Surrogate-model predictions

ruthenium(10-10) (P6₃/mmc)/Nb₂₁S₈(100) (I4/m) stack | estimated r2SCAN+rVV10 | work of separation 4.5 J m⁻²